Estimated by a model fitted to DFT

cubic SrTl (111) on cubic SrF2 (110) was studied in estimated r2SCAN+rVV10 (remark: this method failed a lab check: work of separation), where its work of separation W_sep equals 0.62 J/m2.
Within estimated r2SCAN+rVV10, I4/m Ga2Te5(100) on P63mc CdS(10-10) is found to have a work of separation W_sep of 0.36 J/m2.
Within estimated r2SCAN+rVV10, tetragonal InGaSb2 (100) [zincblende (110)] on hexagonal InN (11-20) is found to have a work of separation W_sep of 1.34 J/m2.
Within estimated r2SCAN+rVV10, TaN (10-10) [P-62m] on tetragonal CrO2 (101) is found to have a work of separation W_sep of 3.63 J/m2.
cubic MgCu2 (111) on trigonal MgBr2 (0001) was studied in estimated r2SCAN+rVV10 (remark: this method failed a lab check: work of separation), where its work of separation W_sep equals 0.29 J/m2.
Within estimated r2SCAN+rVV10, tetragonal WB (001) on cubic TbZn (100) is found to have a work of separation W_sep of 3.7 J/m2.
Within estimated r2SCAN+rVV10, Cu(111) on CaMoO4(001) (scheelite structure) (remark: this method failed a lab check: a work of adhesion's change between two substrates) is found to have a work of separation W_sep of 0.6 J/m2.
cubic Nb3Te (111) on cubic Na2O (111) was studied in estimated r2SCAN+rVV10 (remark: this method failed a lab check: work of separation), where its work of separation W_sep equals 1.81 J/m2.
cubic LaSn3 (100) on orthorhombic Pb3O4 (100) was studied in estimated r2SCAN+rVV10 (remark: this method failed a lab check: work of separation), where its work of separation W_sep equals 2.54 J/m2.
Within estimated r2SCAN+rVV10, cubic Fe (110) on cubic ZrRu (111) is found to have a work of separation W_sep of 4.13 J/m2.
tetragonal AlInP2 (112) [zincblende (110)] on tetragonal MgAs4 (101) was studied in estimated r2SCAN+rVV10, where its work of separation W_sep equals 1.05 J/m2.
Ce (111) bonded to MgB-terminated MgB2 (10−14) was studied in estimated r2SCAN+rVV10 (remark: this method has passed no lab check, and failed one on pairs that react), where its work of separation W_sep equals 2.92 J/m2.
W (110) [Im-3m] on tetragonal BaO2 (001) was studied in estimated r2SCAN+rVV10 (remark: this method failed a lab check: work of separation), where its work of separation W_sep equals 4.4 J/m2.
Within estimated r2SCAN+rVV10, tetragonal ZrO2 (100) on rhombohedral PrAlO3 (01-12) is found to have a work of separation W_sep of 1.87 J/m2.
cubic AgI (110) on orthorhombic RbO (011) was studied in estimated r2SCAN+rVV10, where its work of separation W_sep equals 0.32 J/m2.
orthorhombic Ba2ZnBi2 (010) on rhombohedral BaTiF6 (01-12) was studied in estimated r2SCAN+rVV10, where its work of separation W_sep equals 0.6 J/m2.
Im-3m Ta(100) on Pm-3n W(100) was studied in estimated r2SCAN+rVV10, where its work of separation W_sep equals 5.53 J/m2.
P6/mmm LaCu2(10-11) on P6/mmm TaB2(10-12) was studied in estimated r2SCAN+rVV10, where its work of separation W_sep equals 3.03 J/m2.
Within estimated r2SCAN+rVV10, tetragonal TiAl (101) on tetragonal CuAu (001) is found to have a work of separation W_sep of 3.57 J/m2.
Within estimated r2SCAN+rVV10, cubic TmTl (111) on hexagonal C (0001) is found to have a work of separation W_sep of 1.05 J/m2.
Within estimated r2SCAN+rVV10, Pt (111) bonded to MoC (10−11) (remark: this method has passed no lab check, and failed one on pairs that react) is found to have a work of separation W_sep of 4.33 J/m2.
Pm-3m CsPbCl3(100) on R-3 CaSnO3(10-14) was studied in estimated r2SCAN+rVV10, where its work of separation W_sep equals 0.84 J/m2.
Within estimated r2SCAN+rVV10, hexagonal Be (0001) on cubic LaS (100) is found to have a work of separation W_sep of 1.79 J/m2.
Ta (110) bonded to quartz-type GeO2 (0001) was studied in estimated r2SCAN+rVV10 (remark: this method failed a lab check: a work of adhesion's change between two substrates), where its work of separation W_sep equals 2.11 J/m2.